Machine-learning estimates for materials that may not exist (not calculations):

- NbAl3 on O-terminated diamond(110): ML-r2SCAN with HSE06 band edges (remark: this method failed a lab check) hole barrier 2.08 eV
- Cu2Sb on Si(001), with Al segregation: ML-r2SCAN with HSE06 band edges (remark: this method failed a lab check) hole barrier 0.63 eV
- ScAs on diamond(001): ML-r2SCAN with HSE06 band edges (remark: this method failed a lab check) hole barrier 1.09 eV
- Ta5Sb4 on 3C-SiC(110): ML-r2SCAN with HSE06 band edges (remark: this method failed a lab check) hole barrier 1.72 eV
- VNi2Ga on AlN(0001): ML-r2SCAN with HSE06 band edges (remark: this method failed a lab check) hole barrier 3.16 eV
- ScPd3 on GaSb(001): ML-r2SCAN with HSE06 band edges (remark: this method failed a lab check) hole barrier 0.22 eV
- TiCu on ZnTe(110): ML-r2SCAN with HSE06 band edges (remark: this method failed a lab check) hole barrier 1.08 eV
- Ca2N on ZnO(000-1): ML-r2SCAN with HSE06 band edges (remark: this method failed a lab check) hole barrier 2.36 eV
- GdSi2 on SiGe(110): ML-r2SCAN with HSE06 band edges (remark: this method failed a lab check; 4f levels left out) hole barrier 0.22 eV
- ZrCr2 on N-terminated diamond(111): ML-r2SCAN with HSE06 band edges (remark: this method failed a lab check) hole barrier 2.94 eV
- PdBi2 on F-terminated diamond(111): ML-r2SCAN with HSE06 band edges (remark: this method failed a lab check) hole barrier 4.43 eV
- Ti on 4H-SiC(000-1): ML-r2SCAN with HSE06 band edges (remark: this method failed a lab check) hole barrier 2.46 eV
- InBi on CdS(000-1): ML-r2SCAN with HSE06 band edges (remark: this method failed a lab check) hole barrier 1.68 eV
- TiRh3 on β-Ga2O3(100): ML-r2SCAN with HSE06 band edges (remark: this method failed a lab check) hole barrier 3.76 eV
- YB12 on β-Ga2O3(001): ML-r2SCAN with HSE06 band edges (remark: this method failed a lab check) hole barrier 4.16 eV
- Pt7Cu on In2AsP(001): ML-r2SCAN with HSE06 band edges (remark: this method failed a lab check) hole barrier 0.67 eV
- CuTe on GaN(000-1): ML-r2SCAN with HSE06 band edges (remark: this method failed a lab check) hole barrier 1.03 eV
- WSi2 on N-terminated diamond(001): ML-r2SCAN with HSE06 band edges (remark: this method failed a lab check) hole barrier 2.10 eV
- Co2P on AlN(0001): ML-r2SCAN with HSE06 band edges (remark: this method failed a lab check) hole barrier 3.22 eV
- Hf2Si on Ge(111): ML-r2SCAN with HSE06 band edges (remark: this method failed a lab check) hole barrier 0.12 eV
- Ti2N on Ga2AsP(001): ML-r2SCAN with HSE06 band edges (remark: this method failed a lab check) hole barrier 0.83 eV
- NiAl on Si(111), with Sn segregation: ML-r2SCAN with HSE06 band edges (remark: this method failed a lab check) hole barrier 0.66 eV
- YCu2 on β-Ga2O3(001): ML-r2SCAN with HSE06 band edges (remark: this method failed a lab check) hole barrier 4.33 eV
- TiH2 on AlGaN2(0001): ML-r2SCAN with HSE06 band edges (remark: this method failed a lab check) hole barrier 3.14 eV
- Nb4N5 on InAlAs2(001): ML-r2SCAN with HSE06 band edges (remark: this method failed a lab check) hole barrier 0.72 eV
- VRh on AlSb(001): ML-r2SCAN with HSE06 band edges (remark: this method failed a lab check) hole barrier 0.48 eV
- Nb4N5 on Si(001), with Se segregation: ML-r2SCAN with HSE06 band edges (remark: this method failed a lab check) hole barrier 0.68 eV
- OsB2 on InGaP2(110): ML-r2SCAN with HSE06 band edges (remark: this method failed a lab check) hole barrier 1.08 eV
- Zr2Cu on O-terminated diamond(111): ML-r2SCAN with HSE06 band edges (remark: this method failed a lab check) hole barrier 1.67 eV
- LaGe on ZnTe(110): ML-r2SCAN with HSE06 band edges (remark: this method failed a lab check) hole barrier 1.23 eV
- Ni2P on Si(001), with segregated Sb: ML-r2SCAN with HSE06 band edges (remark: this method failed a lab check) hole barrier 0.72 eV
- Zr5Pb3 on AlGaN2(0001): ML-r2SCAN with HSE06 band edges (remark: this method failed a lab check) hole barrier 3.19 eV